Machine-learned estimates follow: all values approximate what the named method would give, and none is a calculation or measurement. Some random noise has been added.

The surrogate r2SCAN minimum segregation energy (interface minus semiconductor interior, at the most favourable site) for Nb at an interstitial site at the buried interface of amorphous Zr0.8Sc0.2O1.9-covered Ge(001) (remark: an idealized interface; a learned potential made the glass) is -3.7 eV.
Q: What is the surrogate r2SCAN interface segregation energy (referenced to the dopant inside the semiconductor, negative if the best interface site attracts it) for Ga occupying one Si site at the interface between PdBi2 (relaxed from COD 9012855) and SiGe(110) (remark: an idealized interface)? A: -0.75 eV.
Here the interface segregation energy for the Be (hcp)/Si(110) heterointerface hosting a single Sn atom replacing Si (remark: an idealized interface) is given by surrogate r2SCAN as -0.01 eV.
What does surrogate r2SCAN give for the interfacial segregation energy of P at a site normally held by Si at the plane of contact between Cd and Si(111) (remark: an idealized interface)? -0.88 eV.
The table lists the surrogate r2SCAN solute segregation energy (energy with the dopant at its preferred interface site less that with it in the semiconductor) for an extra H atom between lattice sites placed at the NiSb-on-SiGe(001) interface (remark: an idealized interface) as -1.4 eV.
For an interstitial Cr atom located at the Si(001)/CaGe (CrB type) boundary (remark: an idealized interface), the surrogate r2SCAN segregation energy per atom (most stable interface position minus a position inside the semiconductor) is -0.7 eV.
The bulk-to-interface transfer energy (dopant energy at the best interface site minus that in the semiconductor) that surrogate r2SCAN assigns to the Fe interstitial at the interface between LaSe (relaxed from COD 1539378) and Si(111) (remark: an idealized interface) is about -1.1 eV.
The surrogate r2SCAN number for the interfacial segregation energy (energy at the preferred interface site, taking the semiconductor interior as zero) of the C_Si substitutional defect at the interface between Lu3Si5 and Si(111) (remark: an idealized interface) is about 0.6 eV.
The surrogate r2SCAN data give the segregation energy for a single N atom replacing Ge at the interface of YC2 on Ge(111) (remark: an idealized interface) as -4.82 eV.
Density functional theory with surrogate r2SCAN puts the dopant segregation energy (positive if the dopant prefers the semiconductor interior to every interface site) for an interstitial vanadium atom at the Si(001) face beneath a layer of Cr (remark: an idealized interface) at -2.62 eV.
The table lists the surrogate r2SCAN best-site segregation energy (interface minus semiconductor interior) for the amorphous In0.9P0.1O1.6/Si(001) interface with a single C atom replacing Si (remark: an idealized interface; a learned potential made the glass) as -1.3 eV.
The surrogate r2SCAN dopant segregation energy (best interface site relative to the semiconductor interior, negative if the interface is preferred) for the La/Si(001) interface with one P atom in place of a host Si atom (remark: an idealized interface) is -1.81 eV.
Estimated interfacial segregation energy (energy at the preferred interface site, taking the semiconductor interior as zero) for Se occupying one Si site at the boundary between Si(111) and a film of NbNi3 (relaxed from COD 1522733) (remark: an idealized interface) (surrogate r2SCAN): about -1.46 eV.
In surrogate r2SCAN, the segregation energy (energy change on moving the dopant from inside the semiconductor to its most stable interface site) associated with substitutional Bi at the plane of contact between Hf3Si2 (U3Si2 type) and Si(111) (remark: an idealized interface) is -1.0 eV.
This section concerns the Pt_i defect at an interface site in the ScPd2Ga (relaxed from COD 1523491)/Si(001) stack (remark: an idealized interface), whose dopant segregation energy in surrogate r2SCAN is about -2.2 eV.
Here the segregation energy (dopant energy at the best interface site minus that inside the semiconductor) for Bi on the Ge sublattice placed at the Lu5Si3-on-Ge(001) interface (remark: an idealized interface) is given by surrogate r2SCAN as -1.5 eV.
This section concerns a substitutional As atom at the interface that SiGe(001) forms with Os (remark: an idealized interface), whose segregation energy (minimum dopant energy over interface sites minus its energy within the semiconductor) in surrogate r2SCAN is about -0.2 eV.
The predicted segregation energy (energy change on moving the dopant from inside the semiconductor to its most stable interface site) for In occupying one Si site at the buried interface of Ir-covered Si(110) (remark: an idealized interface), using surrogate r2SCAN, is -1.9 eV.
